Crystal  Space group  System  Functional  Remark  Result
Na5AlO4  Pnnm  temperature: 300  ML-r2SCAN  -  mean lattice thermal conductivity with one isotope of each element at 300 K by the Boltzmann equation in r2SCAN 2.91 W/(m K)
CuMg₂O₃  Immm, orthorhombic  temp. 300 K  ML-r²SCAN+U  -  isotopically pure lattice thermal conductivity 21.8 W/(m K)
Y₆SnSe₂Te₃  P4̄m2, tetragonal  -  ML-r2SCAN  -  estimated band gap 0.00 eV
amorphous HfO₂-Lu₂O₃ (molar ratio 95.8:4.2)  -  -  ML-r²SCAN+rVV10  a learned potential made the glass  density 9.51 g/cm³
Al₃Cu/amorphous ZrO₂ stack, with 2 interfacial O atoms per nm²  -  -  ML-r2SCAN  a learned potential made the glass  unrelaxed work of separation 2.68 J/m²
SiNi₂GePd₁₀Pt₂  Pbam, orthorhombic  -  ML-r2SCAN  -  shear modulus 56 GPa
amorphous BaO-La₂O₃-SiO₂ (molar ratio 70.2:17:12.9)  -  -  ML-r²SCAN+rVV10  a learned potential made the glass  Young's modulus 47.2 GPa
W  Pm3̄n, cubic  isolated Ba impurity  ML-r2SCAN  -  heat of solution from its element 7.35 eV
Li₂Se (111) with a NiSi₂ (111) overlayer  -  -  ML-r²SCAN+rVV10 with HSE06 band edges  this method failed a lab check  electron barrier 1.86 eV
CdSiAsP  Cc, monoclinic  O substituting for As (OAs), in the growth limit that most favours this defect  ML-r²SCAN with HSE06 band edges  further charges may be stable  formation energy with Fermi level in mid gap 2.27 eV
R-3 NaBiO3(0001) on P42/mnm SnO2(100), fit 3  -  -  ML-r²SCAN+rVV10 with HSE06 band edges  -  valence offset (film less substrate) 1.79 eV
Zr₂MoO₆  C2/m, monoclinic  (310) face, from the bulk band edges  ML-r²SCAN+U  -  ionization energy 5.91 eV
Hf₄CuAu  P4/mmm, tetragonal  -  ML-r2SCAN  -  plasma frequency 3.45 eV
MgAl₃CrAs₃O₁₆  P4̄2m, tetragonal  -  ML-HSE06  -  estimated band gap 2.70 eV
FeV₃Sb₂(PO₄)₆  P1, triclinic  (114̄) face, from the bulk band edges  ML-r²SCAN+U+rVV10  -  ionization energy 6.36 eV
monolayer BiOI in contact with NiSi₂ (111)  -  -  ML-r²SCAN+rVV10 with HSE06 band edges  this method failed a lab check  electron barrier -0.25 eV
AlAs₀.₆₈₇₅P₀.₃₁₂₅/Al₀.₆₈₇₅Ga₀.₃₁₂₅P, pseudomorphic on Al₀.₂₅Ga₀.₇₅As(001)  -  -  ML-HSE06 + SOC  this method failed a lab check  hole barrier from the first layer into the second 0.04 eV
film of Ba₂ZrO₄ (001) on YSF (0001)  -  -  ML-r²SCAN+rVV10 with HSE06 band edges  -  valence offset (film less substrate) 0.33 eV
Cu₁₅RhLa₁₆S₃₂  P4̄, tetragonal  -  ML-r2SCAN  -  electronic permittivity by r2SCAN 8.6
MnHf15O32  P1  -  ML-HSE06  -  estimated band gap 3.68 eV
V₂O₅  C2/m, monoclinic  neutral O vacancy (Vac_O), oxygen chemical potential at its upper limit  ML-HSE06  -  defect formation energy 1.87 eV
film of NiTiO₃ (101̄1) on Si (111), lattice match 2  -  -  ML-r²SCAN+rVV10 with HSE06 band edges  -  valence offset (film less substrate) -2.72 eV
P63/mmc Ti2AlC(0001) on P41212 SiO2(001)  -  -  ML-r²SCAN+rVV10  this method failed a lab check  work of separation 3.50 J/m²
Sr₃(BH₄)₃(BO₃)  Cmc2₁, orthorhombic  -  ML-r2SCAN  -  estimated band gap 5.18 eV
Fe₅Sn₂B  I4/mcm, tetragonal  (101) face  ML-RPBE  -  adsorption energy of H by RPBE -0.45 eV
Si₀.₉₃₇₅Ge₀.₀₆₂₅/Si₀.₂₅Ge₀.₇₁₈₇₅Sn₀.₀₃₁₂₅, pseudomorphic on Si(110)  -  -  ML-HSE06 + SOC  this method failed a lab check  electron barrier from the first layer into the second 0.02 eV
amorphous Si77B10La6Hf7 oxide  -  -  ML-r2SCAN  a learned potential made the glass  static dielectric constant 5.17
RbCrO₃F  Cc, monoclinic  -  ML-HSE06 with spin-orbit coupling  -  estimated band gap 4.49 eV
LaS/3C-SiC (001) stack  -  -  ML-r2SCAN  -  interface energy 1.95 J/m²
Sb₆O  Fddd, orthorhombic  (111) face  ML-r2SCAN  -  surface energy 0.16 J/m2
Hf4MnCuSi7Mo3  Pmmm  -  ML-r2SCAN  -  bulk modulus 179 GPa
Ni₂HfZrS₆  I4₁md, tetragonal  (107) face  ML-r²SCAN+rVV10  -  surface energy 0.78 J/m2